| compound | space group | system | functional | remark | result |
|---|---|---|---|---|---|
| Au5 Ba16 Rh3 | Cm | (010) slab | ML-DFT (r2SCAN) | - | specific surface energy 0.35 J m-2 |
| Cu1 Hf1 Mg2 Ni2 | P4/mmm | - | ML-DFT (r2SCAN) | - | intrinsic resistivity at 300 K 11.6 μΩ·cm |
| Si0.54Al0.34Ti0.12O1.83 glass | - | - | ML-hybrid DFT (HSE06) | a learned potential made the glass | estimated band gap including tail states 4.49 eV |
| Y3Si5–GaN(10-10) interface | - | - | ML-DFT (r2SCAN) | - | interface energy E_int 0.33 J m-2 |